formula; symmetry; system; functional; remark; result
Lu4SeSBr8; P42/mnm; -; ML-r²SCAN+SOC; -; valence-band spin-splitting energy 0.00 meV
Sr₃Lu₂O₆; No. 139; (100) face; ML-r2SCAN meta-GGA; -; estimated band gap at the surface 2.47 eV
MnTiSe4; C2/m; -; ML-r2SCAN meta-GGA; -; daylight transmission at 10 nm thickness 40.0 %
Cu₆Au₂Zn; No. 12; -; ML-r2SCAN meta-GGA; -; rms electron group velocity at E_F 10.0 ×10⁵ m/s
Mn₂WSi; No. 225; -; ML-r2SCAN meta-GGA; -; absorptive part of the interband relative permittivity at 1.25 eV 5.57
In₀.₆₂₅Al₀.₂₅Ga₀.₁₂₅As/GaSb₀.₅₆₂₅P₀.₄₃₇₅ on Al₀.₈₁₂₅Ga₀.₁₈₇₅As(110); -; -; ML-HSE06+SOC; -; estimated energy gap of GaP₀.₄₃₇₅Sb₀.₅₆₂₅ 0.95 eV
V₃Sb(100) on B₆P(10-11); -; -; ML-r²SCAN+rVV10 with HSE06 band edges; this method failed a lab check; Φ_Bp 1.97 eV
YB₂Ru₃; No. 26; -; ML-r2SCAN meta-GGA; -; resistivity × MFP along the best axis 9.1 ×10⁻¹⁶ Ω m²
SrSeSc; No. 44; -; ML-r2SCAN meta-GGA; -; smallest intraband plasma frequency 0.80 eV
Ba₂TaF₇; No. 1; -; ML-r²SCAN+U; -; bulk-to-shear modulus ratio 2.50
Hf₅Ga₃Sn₃AsP₃; No. 162; -; ML-r2SCAN meta-GGA; -; absorptive part of the interband relative permittivity at 1 eV 33.4
Mg₄In₁₈Rh₃Au₂; No. 147; -; ML-r2SCAN meta-GGA; -; density ρ 7.69 g/cm3